formula  space group  case  method  remark  result
Mg$_{2}$K$_{2}$AsP  C2, #5  (100)-oriented surface, from the bulk band edges  ML-DFT-HSE06  -  ionization energy 2.4 eV
amorphous Al0.7Sc0.3O1.5 on InSb  -  -  ML-r2SCAN with hybrid band edges  a learned potential made the glass; this method failed a lab check  electron barrier 3.5 eV
amorphous Ta$_{16.4}$Te$_{5}$W$_{4.1}$Ti$_{3.8}$O$_{70.8}$  -  -  ML-r2SCAN with HSE06's shift  a learned potential made the glass; this method failed a lab check  estimated Tauc gap 4.1 eV
ordered KI$_{0.75}$Cl$_{0.25}$  Cmmm, #65  -  ML-r2SCAN+rVV10  -  mean electron mass 0.4 m_e
SiTe$_{2}$O$_{8}$  P2$_{1}$, #4  -  ML-DFT-HSE06  -  energy of formation -1.3 eV/atom
Y$_{2}$CaO$_{4}$  P2$_{1}$, #4  -  ML-DFT-r2SCAN  -  mean electron mass 0.9 m_e
cubic HfC(100) contact on cubic SrTe(100)  -  -  ML-r2SCAN+rVV10 with HSE06 band edges  this method failed a lab check  electron barrier 1.4 eV
InNiSbS$_{4}$  Imma, #74  -  ML-r2SCAN and PBEsol+U  -  electronic permittivity 14